P-4m2 AlGaAs2(100) [zincblende (110)] on I-4 Cu2ZnGeTe4(001) / ML-r2SCAN+rVV10 with HSE06 band edges / ΔEv (AlGaAs₂ relative to Cu₂ZnGeTe₄) -0.45 eV
orthorhombic CsAgZn₂Sb₂S₆(011) (space group I222) / ML-r2SCAN / ionisation energy 4.96 eV
monoclinic CsCrP₂SeS₆ (space group C2) / ML-HSE06 / optical permittivity ε_opt 4.64
orthorhombic TaInSb (space group Fddd) / ML-r2SCAN / E_form -0.05 eV per atom
orthorhombic Sr₃Pd (space group Pnma) / ML-r2SCAN+rVV10 / E_form -0.31 eV per atom
In0.5Ga0.5As/In0.4375Ga0.5625As on InAs(001) / ML-HSE06 + spin-orbit coupling (remark: this method failed a lab check) / ΔEv (In₀.₅Ga₀.₅As relative to In₀.₄₃₇₅Ga₀.₅₆₂₅As) -0.03 eV
cubic BaF₂(110)/rock-salt LiI(100), lattice match 2 / ML-r2SCAN+rVV10 with HSE06 band edges / ΔEv (BaF₂ relative to LiI) -3.95 eV
Cu3TaSe3S (space group R3m), neutral S vacancy, S-rich / ML-r2SCAN / E_f 4.15 eV
tetragonal Sr₁₅SnGe₂As₂P₄ (space group P4̄), at 300 K / ML-r2SCAN+rVV10 / lattice thermal conductivity without isotope scattering 1.06 W m-1 K-1
IrNi/HfO₂ interface / ML-r2SCAN (remark: a learned potential made the glass) / work of adhesion Wad for rigid separation 2.08 J m⁻²
C12H12N2O6 (space group C2) / ML-r2SCAN+rVV10 / mh* 6.8 m_0
Pm-3m YPt3(100) on I4/mmm BaO2(001) / ML-r2SCAN+rVV10 with HSE06 band edges (remark: this method failed a lab check) / n-SBH 1.91 eV
Mo3Os on InGaP2(110) / ML-r2SCAN with HSE06 band edges (remark: this method failed a lab check) / n-SBH 0.75 eV
monoclinic Cu₂CdSnTe₂S₂ (space group C2), V_Cu center / ML-r2SCAN with HSE06 band edges (remark: further charges may be stable) / transition level ε(0/−) measured from the VBM 0.03 eV
CdCu4Se5 (space group R3m), Cu migration by the interstitial mechanism, charge: 2, path: the easiest / ML-HSE06 on a learned potential's paths / E_mig 0.23 eV
NiAl/Si(110), with interfacial Al / ML-r2SCAN / interfacial energy γ 0.91 J m⁻²
GeSi3C4 (space group P3m1) / ML-r2SCAN+rVV10, quasi-harmonic to first order / direction-averaged linear expansion coefficient αL(300 K) computed with the r2SCAN functional 2.4 ×10⁻⁶ K⁻¹
monoclinic Sr₅CdO₆(131) (space group C2/m), from the bulk band edges / ML-HSE06 / ionisation energy 4.67 eV
MgGeAs2 (space group I-42d), Pd on Ge's site / an ML model of the study of a defect (r2SCAN, against HSE06's band edges) (remark: further charges may be stable) / E_form (mid-gap Fermi level, growth conditions favoring the defect) 2.43 eV
RbNiO(PO4) (space group P212121), at 300 K / ML-r2SCAN+U / lattice thermal conductivity without isotope scattering 1.12 W m-1 K-1
In₀.₈₇₅Ga₀.₁₂₅As₀.₇₅P₀.₂₅/AlₓGa₁₋ₓAs (x = 0.3125) on GaAs(001) / ML-HSE06 + spin-orbit coupling (remark: this method failed a lab check) / ΔEv (In₀.₈₇₅Ga₀.₁₂₅As₀.₇₅P₀.₂₅ relative to Al₀.₃₁₂₅Ga₀.₆₈₇₅As) 0.34 eV
LaPt5 on ZnO(000-1) / ML-r2SCAN with HSE06 band edges (remark: this method failed a lab check) / n-SBH 0.42 eV
tetragonal Pd₁₅Se₂ (space group P4̄m2) / ML-r2SCAN+rVV10 / rigidity modulus 34.6 GPa
tetragonal ZnMg₂V₂Se₈ (space group I4₁cd) / ML-r2SCAN / mh* 1.90 m_0
trigonal Sr₆PdZn (space group P3̄1c) / ML-r2SCAN / rigidity modulus 8.7 GPa
amorphous SiO2/HfO2 with an oxide layer of 75% Tc and 25% Ti / ML-r2SCAN (remark: a learned potential made the glass; this method failed a lab check; the HfO2 is largely crystalline) / threshold voltage shift ΔVth -0.175 V
SiS2 (space group Ibam), B on Si's site / ML-HSE06 (remark: further charges may be stable) / transition level ε(0/−) measured from the VBM 0.99 eV
tetragonal Zr₆MoAu (space group I4/mmm) / ML-r2SCAN / ħω_p 3.52 eV
P-3m1 AgScSe2(10-12) on Imma SiB3(010) / ML-r2SCAN+rVV10 (remark: this method failed a lab check) / interfacial work of separation 1.68 J m⁻²
amorphous aluminum silicon tantalum oxide (Al₀.₄₆Si₀.₃₃Ta₀.₂₁O₁.₈₇₅) / an ML model of a learned potential / density 3.67 g/cc
hexagonal PrY₆Hf₃Zn₂Cu₃(112̄0) (space group P6̄2m) / ML-r2SCAN / work function Φ 3.11 eV
zircon-type hafnium orthosilicate, Tl_Hf center / ML-HSE06 (remark: further charges may be stable) / transition level ε(+/0) measured from the VBM 0.49 eV